Rough figures, taken from calculations and perturbed at random.

Next is B on Ga's site next to Te on As's site in zinc-blende GaAs (F-43m), where approximate DFT (r2SCAN) puts the lowest calculated energy vs. the NN pair (charge +1, separation 4.7 Å) at about 0.0 eV.
Note on the (Be(Ga) + Sc(Ga)) complex in hexagonal GaN: lowest calculated energy vs. the NN pair (charge -1, separation 4.5 Å) with approximate DFT (r2SCAN) is 0.2 eV.
For the lowest calculated energy vs. the NN pair (charge +1, separation 3.74 Å) of B on Ga's site next to O on N's site in wurtzite GaN (P63mc), approximate DFT (r2SCAN) yields 0.5 eV.
For the lowest calculated energy vs. the NN pair (charge -2, separation 4.24 Å) for the (C(O) + Sn(Hf)) complex in monoclinic HfO2, the approximate DFT (r2SCAN) value is 0.7 eV.
